According to ML-r²SCAN+rVV10 with HSE06 band edges, the 1L GaTe/HfN (100) interface (remark: this method failed a lab check) has a Schottky barrier to the conduction band of 0.39 eV.